Machine-learning estimates, not calculations

With ML-HSE06, we obtain for a defect pair of a Cl substitutional on N and K in an interstitial position (Cl_N–K_i) in α-GaN a binding energy (positive if they attract) (Fermi level at the valence band's top) of -0.89 eV.
Calculations on a defect pair of an Ag substitutional and N in an interstitial position (Ag_Si–N_i) in Si-I with ML-estimated HSE06 yield a binding energy (positive if they attract) (Ag_Si(-1) + N_i(0) → Ag_Si–N_i(-1)) of 1.47 eV.
With ML-HSE06, we obtain for a defect pair of a Sr substitutional on Ga and H in an interstitial position (Sr_Ga–H_i) in zinc-blende GaAs a binding energy (positive if they attract) (Sr_Ga(-1) + H_i(+1) → Sr_Ga–H_i(0)) of 0.89 eV.
Calculations on a defect pair of a Zr substitutional on Hf and Cr in an interstitial position (Zr_Hf–Cr_i) in m-HfO2 with ML-HSE06 yield a binding energy (positive if they attract) (Zr_Hf(0) + Cr_i(+2) → Zr_Hf–Cr_i(+2)) of 0.06 eV.
With surrogate HSE06, we obtain for a defect pair of a Si substitutional on In and F in an interstitial position (Si_In–F_i) in ZnGaInO4 (P2/m, monoclinic) (ordered alloy phase) a binding energy (positive if they attract) (Si_In(+1) + F_i(+1) → Si_In–F_i(+2)) of 0.18 eV.
With estimated HSE06, we obtain for a defect pair of an In substitutional on W and a Si substitutional on S (In_W–Si_S) in tungstenite (WS2) (P63/mmc, hexagonal) a binding energy (positive if they attract) (between neutral defects) of 0.64 eV.
With ML-HSE06, we obtain for a defect pair of an Al substitutional on Si and Li in an interstitial position (Al_Si–Li_i) in Si2N2O (Cmc21, orthorhombic) a binding energy (positive if they attract) (Al_Si(0) + Li_i(+1) → Al_Si–Li_i(+1)) of 0.34 eV.
With ML-predicted HSE06, we obtain for a defect pair of a F substitutional on O and a P substitutional on O (F_O–P_O) in β-Ga2O3 a binding energy (positive if they attract) (between neutral defects) of 2.3 eV.
Calculations on a defect pair of a Pd substitutional on Si and a Ti substitutional on Si (Pd_Si–Ti_Si) in 4H-SiC with surrogate HSE06 yield a binding energy (positive if they attract) (between neutral defects) of 0.14 eV.
With ML-predicted HSE06, we obtain for a defect pair of a C substitutional on O and a Li substitutional on Al (C_O–Li_Al) in theta-Al2O3 a binding energy (positive if they attract) (C_O(-2) + Li_Al(-2) → C_O–Li_Al(-4)) of -2.14 eV.
With ML-HSE06, we obtain for Sn on Zr's site next to Ta on Zr's site in monoclinic ZrO2 (P21/c) a binding energy (positive if they attract) (Sn_Zr(-2) + Ta_Zr(0) → Sn_Zr–Ta_Zr(-2)) of 0.12 eV.
With ML-predicted HSE06, we obtain for a defect pair of an Al substitutional on B and an I substitutional on As (Al_B–I_As) in cubic BAs a binding energy (positive if they attract) (between neutral defects) of 0.29 eV.
Calculations on Te on O's site next to W on Zr's site in ZrSiO4 (I41/amd) with surrogate HSE06 yield a binding energy (positive if they attract) (Te_O(0) + W_Zr(-3) → Te_O–W_Zr(-3)) of 1.41 eV.
With estimated HSE06, we obtain for a defect pair of Fe in an interstitial position and O in an interstitial position (Fe_i–O_i) in beta-Si3N4 a binding energy (positive if they attract) (Fe_i(+2) + O_i(0) → Fe_i–O_i(+2)) of 1.22 eV.
Calculations on a defect pair of a Br substitutional on Te and a P substitutional on Te (Br_Te–P_Te) in sphalerite-type CdTe with ML-predicted HSE06 yield a binding energy (positive if they attract) (Br_Te(+1) + P_Te(-1) → Br_Te–P_Te(0)) of 0.38 eV.
Calculations on a defect pair of an As substitutional on N and Mn in an interstitial position (As_N–Mn_i) in wurtzite AlN with estimated HSE06 yield a binding energy (positive if they attract) (As_N(0) + Mn_i(+2) → As_N–Mn_i(+2)) of 0.63 eV.